Crystal  Symmetry  Functional  Cohesive energy [eV/atom]
Ag2 In3 Sr2  Cmcm  ML-r2SCAN  2.78
Al3 Co7  C2/m  ML-r2SCAN  4.71
Mo4 Ni1 Pt1  P-3m1  ML-r2SCAN  5.56
Ga3 Li1 Sb2 Sn1  Imm2  ML-r2SCAN  2.87
Nb3Co5  Cmcm  ML-r2SCAN  5.45
B4 Cr3  P-4m2  ML-r2SCAN  5.36
Ir1 Mg1  P6/mmm  ML-r2SCAN  4.77
Al4 Ca1 Ge2 H2 O12  Pc  ML-r2SCAN  5.60
F10 Gd3 K4  I4/mmm  ML-r2SCAN+rVV10  4.91
Al8 Nb3 Y1  P3m1  ML-r2SCAN  4.76
Cs4 Ge1 S4  P4_2/nmc  ML-r2SCAN+rVV10  3.40
Fe3 O5 S6 Ti8 Y12  R3m  ML-r2SCAN  5.62
HgGeH24C8NCl4  P-1  ML-r2SCAN+rVV10  3.72
C2 Ga1 P1 Ta4  P-6m2  ML-r2SCAN  7.33
Ag2 Hg1 S4 Sn1  P2_1  ML-r2SCAN  2.93
O32 Sc7 V8 W1  C2  ML-r2SCAN  6.44
Li1 O8 Rb3  I-42m  ML-r2SCAN+rVV10  3.15
Ge1 Ir8 Pd7 Ta16  Fmmm  ML-r2SCAN  7.22
Al1 La1 Mg6 O9  P-1  ML-r2SCAN  5.57
As2 Be1 Ca1 Mg1  P3m1  ML-r2SCAN  3.54
Ca2La2Y2NiPt  P4mm  ML-r2SCAN  4.20
BaLaCuS3  Pnma  ML-r2SCAN  5.10
Fe1 W7  I4/mmm  ML-r2SCAN  7.47
Gd2 H3 O3 Y1  Imm2  ML-r2SCAN  5.52